B9(AsO5)(AsO4)5 in P1
functional: ML-HSE06
estimated bandgap: 5.31 eV

RbTaMoAs4 (rubidium tantalum molybdenum arsenide) in Pmm2
functional: ML-HSE06
estimated bandgap: 0.00 eV

MgZn2Sb2 in P42/nmc
functional: ML-HSE06
estimated bandgap: 0.37 eV

NiHfGe2O7 in P1
functional: ML-HSE06
estimated bandgap: 4.79 eV